Learned estimates of DFT results for materials that may not exist (not calculations).

With ML-r2SCAN+rVV10, we obtain for Ba₄Ru₂I (R3̄m) a G-modulus of 7.7 GPa.

With ML-r2SCAN+rVV10 with HSE06 band edges, we obtain for the cubic Cu(110)/tetragonal CoF₂(101) interface (remark: this method failed a lab check) a Schottky barrier Φn of 2.41 eV.

With ML-DFT-r2SCAN, we obtain for La₂PuN₄ (Pbam) (remark: without LO-TO splitting) a highest phonon wavenumber at q = 0 (without LO–TO splitting) of 631 cm^-1.

Calculations on the ML Bi₂Se₃/TaN(110) interface with ML-r2SCAN+rVV10 with HSE06 band edges (remark: this method failed a lab check) yield a Schottky barrier Φn of -0.52 eV.

With ML-r2SCAN+rVV10, with HSE06's ε∞, we obtain for CrO(VO₄) (P4/n) an ε(0) of 10.2.

Calculations on rhombohedral ScBO₃(101̄1)/monoclinic Te₂O₅(001) with ML-r2SCAN+rVV10 with HSE06 band edges yield a valence band step from the substrate to the film of -0.05 eV.

Calculations on Zn₃HgCd₈S₁₂ (P1) with ML-HSEsol yield a ΔEf of -0.77 eV per atom.

With ML-r2SCAN+rVV10, we obtain for hexagonal Hf₅Ge₃(101̄0) on orthorhombic Ca₂SnO₄(010) (remark: this method failed a lab check) a work of separation (WoS) of 4.01 J/m2.

With ML-r2SCAN+rVV10, we obtain for a MgAu₂SnSe₃S(111̄) slab (Cm) a surface formation energy of 0.39 J/m2.

With ML-DFT-r2SCAN, we obtain for YInPd₄Ga₂ (R3̄m) an ωp of 5.82 eV.

With ML-r2SCAN+rVV10 with HSE06 band edges, we obtain for a substitutional P impurity at the Sn site in Cd₄Cu₆Sn₁₅Te₁₆Se₆S₃ (P2₁/c) (remark: further charges may be stable) a charge-state transition level (0/-1) referenced to the VBM of 0.46 eV.

Calculations on the hexagonal WC(101̄0)/orthorhombic LiC(011) interface with ML-r2SCAN+rVV10 with HSE06 band edges (remark: this method failed a lab check) yield a Schottky barrier Φn of 2.28 eV.

With ML-DFT-r2SCAN, we obtain for Mn₂NiSb₆ (P3̄1m) a bulk modulus B of 63 GPa.

Calculations on a crystalline HfTaN₂/amorphous HfO₂ stack with ML-DFT-r2SCAN (remark: a learned potential made the glass; this method failed a lab check) yield a WF_eff of 4.23 eV.

Calculations on Sn3WO6 (C2/c) with ML-DFT-r2SCAN yield a high-frequency dielectric constant of 5.55.

Calculations on MgCdGe₂As₂P₂ (C2) with ML-r2SCAN+rVV10 yield a bulk modulus B of 68 GPa.

With ML-DFT-r2SCAN, we obtain for YSbO₄ (P2₁/c) a G-modulus of 75 GPa.

With ML-HSE06+SOC, we obtain for the interface of In₀.₁₈₇₅Ga₀.₈₁₂₅As₀.₄₃₇₅P₀.₅₆₂₅ with AlGaAs (56.25% Al), (001) orientation, at the in-plane lattice constant of GaAs (remark: this method failed a lab check) a valence band step from the second layer to the first layer of 0.10 eV.

With ML-DFT-r2SCAN, we obtain for Ba₃Pb₂BiO₉ (P1̄) a ΔEf of -1.96 eV per atom.

With an ML model of the study of adsorption in HSE06 (starting from r2SCAN+rVV10's structures), we obtain for a Sr₁₂Ta₃In₃Ir₄O₃₂(100) slab (C2) a HSE06-calculated oxygen adsorption energy ΔE_O of 2.09 eV.

With ML-r2SCAN with HSE06 band edges, we obtain for BAs(001) covered by Nb₃Ge (remark: this method failed a lab check) a Schottky barrier Φn of 1.19 eV.

Calculations on BeTe(001) covered by TiCu with ML-DFT-r2SCAN yield an interface energy of 0.41 J/m2.

Calculations on a Zn₂AlCr₃Se₈(101̄4) slab (R3̄m) with ML-DFT-r2SCAN yield a surface formation energy of 0.68 J/m2.

Calculations on La4Sc3AlO12 (P-1) with ML-DFT-HSE06 yield a high-frequency dielectric constant of 4.28.